ML-r2SCAN + spin-orbit coupling gives Na2SnBr6 (P4/mnc) an Eg (r2SCAN+SOC) of 2.08 eV.
ML-r2SCAN predicts that melt-quenched amorphous B11Co9W80 (remark: a learned potential made the glass) has a mean coordination number (MCN) of 12.4.